These notes report only estimates from a machine-learned model of what the named methods would give, not calculations or measurements. Some random noise has been added.

The dopant segregation energy (positive if the dopant prefers the semiconductor interior to every interface site) that ML-estimated DFT-r2SCAN assigns to Be substituting for Si at an interface site in the a-La$_{0.6}$Sc$_{0.4}$O$_{1.5}$/SiGe (001) stack (remark: an idealized interface; a learned potential made the glass) is about -0.8 eV.
Estimated best-site segregation energy for one In atom in place of a host Si atom in the interfacial region of V$_{2}$B$_{3}$/Si (001) (remark: an idealized interface) (ML-estimated DFT-r2SCAN): about -1.5 eV.
At the ML-estimated DFT-HSE06 level, the binding energy (positive if they attract) (between neutral defects) for the Li_i-In_Si associate in Si is 1.6 eV.
Here the segregation energy for substitutional Zn on the Si site placed at the La (fcc)-on-Si (110) interface (remark: an idealized interface) is given by ML-estimated DFT-r2SCAN as -1.8 eV.
Checked the ML-estimated DFT-HSE06 association energy (positive means attraction) for neutral defects for a Pt interstitial complexed with a substitutional Sc atom (Pt_i–Sc_Si) in diamond cubic silicon and got 2.90 eV.
Next is a niobium–manganese defect pair (NbLa–MnLa) in hexagonal lanthanum oxide (No. 164), where ML-estimated DFT-HSE06 puts the binding energy E<sub>b</sub> (neutral pair from neutral constituents, energy released on pairing) at 0.8 eV.
The ML-estimated r2SCAN+rVV10 result for the relaxed interfacial work of separation of Na (110) on B-ended MoB$_{2}$ (0001) with 1.4 atoms/nm² of Mn trapped beneath the film (remark: this method has passed no lab check, and failed one on pairs that react) is about 2.32 J m-2.
For an extra vanadium atom between lattice sites sitting between the TiPt$_{3}$ film and the Si (111) surface (remark: an idealized interface), the segregation energy per dopant atom at the ML-estimated DFT-r2SCAN level of theory is -1.9 eV.
For reference, the ML-estimated r2SCAN+rVV10 relaxed separation work for Ti (0001) on SnO$_{2}$ (110) with Cl at a dose of 1.3e15 cm^-2 trapped beneath the film (remark: this method failed a lab check: a work of adhesion's change between two substrates) is 1.2 J m-2.
Density functional theory with ML-estimated DFT-r2SCAN puts the segregation energy (best interface site versus semiconductor bulk, negative values favour pile-up) for PtTe$_{2}$ on Si (110) with the Fe_i defect at the interface (remark: an idealized interface) at about -1.6 eV.
We report the ML-estimated DFT-HSE06 trap binding energy (last interstitial only, all species neutral, positive if trapped) for a single Hf interstitial added to a vacancy whose nearest neighbours include two Ge in Si as about 3.3 eV.
Within the ML-estimated r2SCAN+rVV10 approximation, the work of separation after relaxation for the Rh (001)/polar orthorhombic hafnia-type HfO$_{2}$ (100) junction incorporating 4.0e14 O atoms per square centimetre (remark: this method failed a lab check: a work of adhesion's change between two substrates) takes the value 2.1 J m-2.
The ML-estimated r2SCAN+rVV10 relaxed work of separation (cost per unit area of detaching the film, with the impurity on the more favourable face) for the Hf (0001)/Pd$_{2}$Si (11$\bar{2}$1) interface with 1.1e15 atoms/cm² of F (remark: this method has passed no lab check, and failed one on pairs that react) is 0.4 J m-2.
If you need the work of separation (relaxed separated slabs minus the joined interface, per unit area, with the impurity on its preferred side) for Ti (0001) deposited over O at an areal density of 4.6 nm^-2 on TeO$_{2}$ (101) (remark: this method failed a lab check: a work of adhesion's change between two substrates), ML-estimated r2SCAN+rVV10 gives 5.45 J m-2.
The complex binding energy (neutral pair from neutral constituents, isolated defects minus complex) obtained with ML-estimated DFT-HSE06 for Re on Sr's site next to interstitial Ta in tetragonal SrTiO3 (I4/mcm) is about 5.72 eV.
As for diamond-cubic Ge (Fd-3m) containing a single Co interstitial attached to the Ga3V complex, the trapping energy (energy released when the neutral cluster binds one more neutral interstitial) with ML-estimated DFT-HSE06 comes out at about 3.45 eV.
The ML-estimated DFT-HSE06 number for the overall cluster binding energy (all species neutral, positive when more stable than the fully separated parts) of a dopant-vacancy complex of composition BeNV in Ge is about 2.2 eV.
